Machine-learning estimates, not calculations

When a complex of the Ti-on-Sr substitution and Si at a site normally held by Sr at nearest-neighbour separation in tetragonal SrTiO3 (space group I4/mcm) is calculated with surrogate HSE06, the binding energy (positive if they attract) (Si_Sr(0) + Ti_Sr(0) → Si_Sr–Ti_Sr(0)) is 0.28 eV.

When a nearest-neighbor pair of an extra, interstitial O atom and Li on the Ga site in hexagonal GaN is calculated with ML-predicted HSE06, the defect-pair binding energy for Li_Ga(-2) + O_i(0) → Li_Ga–O_i(-2) is 0.77 eV.

We ran estimated HSE06 on a complex of the Li interstitial and substitutional P on the C site at nearest-neighbour separation in 4H-SiC and found that its defect-pair binding energy for P_C(+1) + Li_i(-1) → P_C–Li_i(0) is 0.9 eV.

We ran ML-HSE06 on the Mg_Ge-C_i pair in α-quartz GeO2 (space group P3121) and found that its binding energy of the neutral pair is 5.67 eV.

We ran ML-HSE06 on a Pd_C substitution next to a Sn_C substitution in diamond and found that its defect-pair binding energy for Pd_C(-1) + Sn_C(0) → Pd_C–Sn_C(-1) is 0.66 eV.

We ran ML-predicted HSE06 on La on B's site next to a vacancy of B in h-BN and found that its complex binding energy for total charge -1 is 3.22 eV.

When F occupying one O site as a nearest neighbour of the Ag_Al substitutional defect in alpha-Al2O3 (space group R-3c) is calculated with ML-estimated HSE06, the binding energy of the complex formed via Ag_Al(-2) + F_O(+1) → Ag_Al–F_O(-1) is 1.53 eV.

When a vacancy on the Hf sublattice in the first coordination shell of Re at a site normally held by Hf in monoclinic HfO2 is calculated with estimated HSE06, the defect-pair binding energy for Re_Hf(+2) + v_Hf(-4) → Re_Hf–v_Hf(-2) is 2.4 eV.

When a Ga_Te substitution beside Al on the Cd site in zinc-blende CdTe is calculated with ML-estimated HSE06, the binding energy, neutral complex from neutral partners is 1.62 eV.

We ran ML-predicted HSE06 on Be on Al's site next to K on Al's site in wurtzite AlN (space group P63mc) and found that its binding energy in the neutral charge state is 1.38 eV.

When a complex of the V_O defect and the S-on-N substitution at nearest-neighbour separation in orthorhombic Si2N2O is calculated with ML-HSE06, the binding energy (positive if they attract) (S_N(-1) + v_O(-1) → S_N–v_O(-2)) is 0.42 eV.

We ran ML-predicted HSE06 on a Li interstitial defect paired with a vanadium interstitial defect in diamond-cubic germanium and found that its pairing energy (positive if bound) for (Li_i–vanadium_i)^{0} from Li_i^{+} + vanadium_i^{0} + e⁻ is 0.51 eV.

We ran ML-estimated HSE06 on Ag on the Si sublattice in the first coordination shell of a single Si interstitial in diamond cubic Si (space group Fd-3m) and found that its binding energy (Fermi level at the conduction band's bottom) is 2.77 eV.

When a Nb atom occupying a Ca site next to a N atom at an interstitial site in fluorite CaF2 is calculated with ML-predicted HSE06, the pair binding energy (Nb_Ca(0) + N_i(-1) → Nb_Ca–N_i(-1)) is 0.86 eV.

We ran ML-HSE06 on the first-neighbour pair formed by one Sc atom in place of a host Ga atom and one N atom in place of a host As atom in zinc-blende GaAs (space group F-43m) and found that its binding energy (positive if they attract) (Fermi level at the valence band's top) is 0.54 eV.

We ran ML-HSE06 on the 1NN complex of a single Mg atom replacing Ga with Mn at an interstitial site in β-Ga2O3 (space group C2/m) and found that its association energy for Mg_Ga(-1) + Mn_i(0) → Mg_Ga–Mn_i(-1) is 0.2 eV.